Approximate values from a learned model for real and hypothetical materials

Q: What does ML-r²SCAN+rVV10 with HSE06 band edges give for P4/mbm Hf3Ge2(100) on F-43m AlAs(110) (remark: this method failed a lab check)?
A: The electron barrier is 0.79 eV.